Surrogate-model predictions

Compound  Case  Theory  Binding energy (positive if they attract) (Ni_Hf(+1) + Ta_Hf(+1) → Ni_Hf–Ta_Hf(+2)) [eV]
monoclinic HfO2  Ta occupying one Hf site with the Ni_Hf substitutional defect as its nearest neighbour  ML-estimated HSE06  -0.15